Machine-learning estimates, not calculations

- diamond cubic Si, substitutional Al next to a vanadium interstitial: surrogate DFT-HSE06 complex binding energy (neutral pair from neutral constituents, positive if bound) 1.69 eV
- rutile SnO2 [P42/mnm], F atom occupying an O site beside Ca on the Sn site: ML-estimated HSE06 charge-neutral pair binding energy 3.2 eV
- zinc-blende ZnSe, nearest-neighbor pair of In at a Zn site and Ga in place of one Zn atom: ML-estimated HSE06 binding energy (positive if they attract) (Fermi level at mid-gap) -0.24 eV
- wurtzite AlN, nearest-neighbour configuration of one K atom in place of a host Al atom and the Zr_Al substitutional defect: ML-predicted HSE06 energy released by the reaction K_Al(-2) + Zr_Al(0) → K_Al–Zr_Al(-2) 0.27 eV
- m-HfO2, nearest-neighbour pair of the Ag-on-Hf substitution and a vacancy on the O sublattice: estimated HSE06 binding energy (positive if they attract) (Ag_Hf(-1) + v_O(+2) → Ag_Hf–v_O(+1)) 1.67 eV
- diamond-cubic Ge [Fd-3m], C on Ge's site next to interstitial Cr: ML-predicted HSE06 Fermi-level-dependent binding energy at mid-gap 0.17 eV
- cuprite Cu2O, Cl-on-O substitution and Sr on the Cu sublattice on neighbouring sites: surrogate HSE06 binding energy (positive if they attract) (Fermi level at the valence band's top) -0.26 eV
- zinc-blende SiGe, vacancy of Ge next to interstitial Cr, an ordered alloy: ML-HSE06 binding energy (positive if they attract) (v_Ge(-1) + Cr_i(+1) → v_Ge–Cr_i(0)) 2.52 eV